Estimated by a model fitted to DFT

[estimated r2SCAN+rVV10] hexagonal Nb₃Se₄(11-20) deposited on cubic YZn(100): work of separation = 2.1 J/m²
[estimated r2SCAN+rVV10] hexagonal NiSb(10-11) deposited on hexagonal VB₂(10-12): work of separation = 3.6 J/m²
[estimated r2SCAN+rVV10] hexagonal Hf(10-10) deposited on tetragonal ZrO₂(101) (remark: this method failed a lab check: work of separation): work of separation = 2.3 J/m²
[estimated r2SCAN+rVV10] L21 Co₂MnSn(100) deposited on cation-ordered rock-salt Li₃NbO₄(100) (remark: this method failed a lab check: work of separation): work of separation = 1.9 J/m²
[estimated r2SCAN+rVV10] β-Mo₂N(001) deposited on cubic Laves phase YNi₂(111): work of separation = 3 J/m²
[estimated r2SCAN+rVV10] TiSi₂(010) (Cmcm) deposited on rhombohedral Sb₂Te₂Se(0001) (remark: this method failed a lab check: work of separation): work of separation = 1.2 J/m²
[estimated r2SCAN+rVV10] tetragonal HfH₂(101) deposited on tetragonal ScPO₄(100) (remark: this method failed a lab check: work of separation): work of separation = 1.1 J/m²
[estimated r2SCAN+rVV10] Sb(0001) on CaWO₄(112) (remark: this method failed a lab check: a work of adhesion's change between two substrates): work of separation = 0.3 J/m²
[estimated r2SCAN+rVV10] tetragonal Zr₃Te(110) deposited on cubic LiBr(100) (remark: this method failed a lab check: work of separation): work of separation = 0.8 J/m²
[estimated r2SCAN+rVV10] orthorhombic YF₃(010) deposited on tetragonal InGaSb₂(112) [zincblende (110)]: work of separation = 0.3 J/m²
[estimated r2SCAN+rVV10] hexagonal Zr₅Si₃(0001) deposited on trigonal Ti₂O(0001): work of separation = 4.1 J/m²
[estimated r2SCAN+rVV10] Ta(110) on CdF₂(111) (remark: this method failed a lab check: a work of adhesion's change between two substrates): work of separation = 2 J/m²
[estimated r2SCAN+rVV10] β′-NbRu(101) deposited on hexagonal ZrB₂(0001): work of separation = 5.5 J/m²
[estimated r2SCAN+rVV10] hexagonal La(0001) deposited on WC-type MoP(10-10): work of separation = 3.5 J/m²
[estimated r2SCAN+rVV10] hexagonal YCu₅(10-10) deposited on marcasite-type CuSe₂(010): work of separation = 2.9 J/m²
[estimated r2SCAN+rVV10] cubic Mo₃Ge(100) deposited on cubic BaZrO₃(100) (remark: this method failed a lab check: work of separation): work of separation = 1.7 J/m²
[estimated r2SCAN+rVV10] Fm-3m PaAs(100) on P21/m Bi2In4S9(100) (remark: this method failed a lab check: work of separation): work of separation = 0.9 J/m²
[estimated r2SCAN+rVV10] Co(0001) on Hf-terminated SrHfO₃(101) (remark: this method failed a lab check: a work of adhesion's change between two substrates): work of separation = 1.7 J/m²
[estimated r2SCAN+rVV10] P63/mmc PtSn(10-10) on P63/mmc Cr2AlC(10-10): work of separation = 1.6 J/m²
[estimated r2SCAN+rVV10] cubic ScSe(100) deposited on tetragonal Dy₂O₂Te(101) (remark: this method failed a lab check: work of separation): work of separation = 1 J/m²
[estimated r2SCAN+rVV10] hexagonal Zn(0001) deposited on L12 NbRh₃(100): work of separation = 3.7 J/m²
[estimated r2SCAN+rVV10] bcc Nb(100) deposited on tetragonal InGaP₂(100) [zincblende (110)] (remark: this method failed a lab check: work of separation): work of separation = 3.6 J/m²
[estimated r2SCAN+rVV10] β-Mo₂N(100) deposited on hexagonal MgB₂(10-11): work of separation = 2.9 J/m²
[estimated r2SCAN+rVV10] orthorhombic VB(010) deposited on cubic HfW₂(110): work of separation = 5.5 J/m²
[estimated r2SCAN+rVV10] cubic YPt₃(100) deposited on α-Pt₂Si(101): work of separation = 3.2 J/m²
[estimated r2SCAN+rVV10] trigonal SrGeTeO₆(11-20) deposited on rhombohedral LiRhO₂(0001): work of separation = 1.4 J/m²
[estimated r2SCAN+rVV10] cubic PtAl(100) deposited on α-Ta(110): work of separation = 4 J/m²
[estimated r2SCAN+rVV10] cubic V₃Si(110) deposited on cubic PtSn₂(110): work of separation = 3.1 J/m²
[estimated r2SCAN+rVV10] P63/mmc Ru(0001) on Fm-3m NaH(100) (remark: this method failed a lab check: work of separation): work of separation = 1.3 J/m²
[estimated r2SCAN+rVV10] cubic Nb₃Al₂C(100) deposited on cubic Sc₃InN(100): work of separation = 3.4 J/m²
[estimated r2SCAN+rVV10] tetragonal BaO₂(001) deposited on tetragonal Bi₂O₂Se(101): work of separation = 0.4 J/m²
[estimated r2SCAN+rVV10] orthorhombic V₂C(110) deposited on orthorhombic TaNi₃(010): work of separation = 5.5 J/m²